{"formula": "LaFeO3(100)/tetragonal BaTiO3(210) heterostructure", "xc": "ML-r2SCAN+rVV10 with HSE06 band edges", "band offset VBM(LaFeO3) − VBM(BaTiO3) [eV]": 0.28}
{"formula": "SrN6(001)/Ga2Se3(010) heterostructure, fit 2", "xc": "ML-r2SCAN+rVV10 with HSE06 band edges", "band offset VBM(SrN6) − VBM(Ga2Se3) [eV]": -1.93}
{"formula": "P63/mmc AgCoO2(0001) on P63/mmc CaIn2P2(0001)", "xc": "ML-r2SCAN+rVV10 with HSE06 band edges", "band offset VBM(AgCoO2) − VBM(CaIn2P2) [eV]": -1.38}
{"formula": "BaF2(110)/CaWO4(001) heterostructure, fit 3", "xc": "ML-r2SCAN+rVV10 with HSE06 band edges", "band offset VBM(BaF2) − VBM(CaWO4) [eV]": -1.28}
{"formula": "CdGeAs2(101)/KCl(100) heterostructure", "xc": "ML-r2SCAN+rVV10 with HSE06 band edges", "band offset VBM(CdGeAs2) − VBM(KCl) [eV]": 2.92}
{"formula": "PbZrO3(100)/Sr4As2O(101) heterostructure, fit 2", "xc": "ML-r2SCAN+rVV10 with HSE06 band edges", "band offset VBM(PbZrO3) − VBM(Sr4As2O) [eV]": -1.75}
{"formula": "Si3Ge(110) [diamond structure (100)]/ZrSiO4(100) heterostructure, fit 2", "xc": "ML-r2SCAN+rVV10 with HSE06 band edges", "band offset VBM(Si3Ge) − VBM(ZrSiO4) [eV]": 4.67}
{"formula": "BaHfN2(001)/Ag3AsS4(010) heterostructure", "xc": "ML-r2SCAN+rVV10 with HSE06 band edges", "band offset VBM(BaHfN2) − VBM(Ag3AsS4) [eV]": 0.93}
{"formula": "P21/c GeS2(001) on Cmc21 BaMgF4(010)", "xc": "ML-r2SCAN+rVV10 with HSE06 band edges", "band offset VBM(GeS2) − VBM(BaMgF4) [eV]": 2.95}
{"formula": "P63/mmc MoSe2(0001) on P4/nmm Ba2OTe(001)", "xc": "ML-r2SCAN+rVV10 with HSE06 band edges", "band offset VBM(MoSe2) − VBM(Ba2OTe) [eV]": -0.49}
{"formula": "RbLaO2(10-14)/Lu2SiO5(10-1) heterostructure", "xc": "ML-r2SCAN+rVV10 with HSE06 band edges", "band offset VBM(RbLaO2) − VBM(Lu2SiO5) [eV]": 1.39}
{"formula": "InGaN2(100) [wurtzite (11-20)]/TiNiSn(110) heterostructure", "xc": "ML-r2SCAN+rVV10 with HSE06 band edges", "band offset VBM(InGaN2) − VBM(TiNiSn) [eV]": -1.09}
{"formula": "F-43m BeTe(110) on Pm-3m KMgF3(100)", "xc": "ML-r2SCAN+rVV10 with HSE06 band edges", "band offset VBM(BeTe) − VBM(KMgF3) [eV]": 4.30}
{"formula": "ZnAs(010)/Ba2PCl(10-14) heterostructure", "xc": "ML-r2SCAN+rVV10 with HSE06 band edges", "band offset VBM(ZnAs) − VBM(Ba2PCl) [eV]": 0.52}
{"formula": "PbS(110)/GaAs(110) heterostructure", "xc": "ML-r2SCAN+rVV10 with HSE06 band edges", "band offset VBM(PbS) − VBM(GaAs) [eV]": -0.26}
{"formula": "Cmcm BaZnOS(010) on I-42m Cu2ZnGeS4(110)", "xc": "ML-r2SCAN+rVV10 with HSE06 band edges", "band offset VBM(BaZnOS) − VBM(Cu2ZnGeS4) [eV]": -0.91}